Predictions of a model fitted to DFT for known or invented materials (not first-principles results)

Ni$_{3}$S$_{2}$(10$\bar{1}$1)/InP(100) / ML-r2SCAN+rVV10 (remark: this method failed a lab check) / W$_{sep}$: 1.3 J/m²
tetragonal ordered Sn$_{0.75}$Ge$_{0.25}$Se in P4/mmm / ML-r2SCAN+rVV10 / bulk modulus B: 55 GPa